Output of a DFT surrogate for real and hypothetical materials (not calculations).

compound & theory & unrelaxed work of adhesion [J/m^2] \\
\hline
Td-MoTe$_2$/1L Sb$_2$Te$_3$ junction & ML-r²SCAN+rVV10 & 0.27 \\